These calculated values have been blurred a little, so none is exact.

For the In0.9375Al0.0625As0.5P0.25Sb0.25/InAs0.0625P0.6875Sb0.25 interface, (001) orientation, at the in-plane lattice constant of InAs, we find the approximate HSE06 + spin-orbit coupling valence band offset (In0.9375Al0.0625As0.5P0.25Sb0.25 relative to InAs0.0625P0.6875Sb0.25) to be 0.1 eV.
Density functional theory with approximate HSE06 + spin-orbit coupling puts the valence band offset (ZnS0.3125Se0.6875 relative to Hg0.3125Mg0.6875S) for ZnS0.3125Se0.6875/Hg0.3125Mg0.6875S on GaAs(001) at 0.69 eV.
Entry for the In0.1875Al0.625Ga0.1875As/InP interface, (001) orientation, at the in-plane lattice constant of InP: approximate HSE06 + spin-orbit coupling valence band offset (In0.1875Al0.625Ga0.1875As relative to InP) = about 0.23 eV.
As for Zn0.5625Cd0.4375S0.4375Se0.5625/ZnS0.25Se0.4375Te0.3125 on GaAs(001), the valence band offset (Zn0.5625Cd0.4375S0.4375Se0.5625 relative to ZnS0.25Se0.4375Te0.3125) with approximate HSE06 + spin-orbit coupling comes out at about -0.62 eV.
In the case of In0.875Al0.125As0.9375P0.0625/ZnS0.0625Se0.4375Te0.5 on InP(110), the valence band offset (In0.875Al0.125As0.9375P0.0625 relative to ZnS0.0625Se0.4375Te0.5) from approximate HSE06 + spin-orbit coupling is 0.5 eV.
Approximate HSE06 + spin-orbit coupling valence band offset (Si0.65625Ge0.34375 relative to Si0.46875Ge0.53125) for the Si0.65625Ge0.34375/Si0.46875Ge0.53125 interface, (001) orientation, at the in-plane lattice constant of Si: -0.2 eV.
Approximate HSE06 + spin-orbit coupling predicts the valence band offset (GaN relative to In0.0625Al0.9375N) for the GaN/In0.0625Al0.9375N interface, (0001) orientation, at the in-plane lattice constant of Al0.4375Ga0.5625N (remark: this method failed a lab check: barrier for holes) to be about 0.54 eV.
The short answer is that the approximate HSE06 + spin-orbit coupling valence band offset (GaSb relative to Al0.625Ga0.375As0.0625Sb0.9375) for GaSb/Al0.625Ga0.375As0.0625Sb0.9375 on GaSb(110) is about 0.13 eV.
At the approximate HSE06 + spin-orbit coupling level, the valence band offset (GaAs relative to Zn0.375Cd0.625S) for the GaAs/Zn0.375Cd0.625S interface, (110) orientation, at the in-plane lattice constant of GaAs is about 1.5 eV.
The approximate HSE06 + spin-orbit coupling functional places the valence band offset (Hg0.3125Mg0.6875Se relative to Hg0.3125Cd0.6875S0.9375Te0.0625) for the Hg0.3125Mg0.6875Se/Hg0.3125Cd0.6875S0.9375Te0.0625 interface, (001) orientation, at the in-plane lattice constant of ZnSe0.25Te0.75 at -0.17 eV.
Here the valence band offset (InP relative to InAs0.125P0.875) for the InP/InAs0.125P0.875 interface, (001) orientation, at the in-plane lattice constant of InP is given by approximate HSE06 + spin-orbit coupling as about 0.01 eV.
The approximate HSE06 + spin-orbit coupling data give the valence band offset (In0.25Al0.75As0.1875P0.8125 relative to In0.5Ga0.5As0.125P0.875) for the In0.25Al0.75As0.1875P0.8125/In0.5Ga0.5As0.125P0.875 interface, (110) orientation, at the in-plane lattice constant of GaAs as about -0.6 eV.
Entry for the In0.25Ga0.75As0.3125P0.6875/In0.25Al0.75P interface, (001) orientation, at the in-plane lattice constant of GaAs: approximate HSE06 + spin-orbit coupling valence band offset (In0.25Ga0.75As0.3125P0.6875 relative to In0.25Al0.75P) = 0.53 eV.
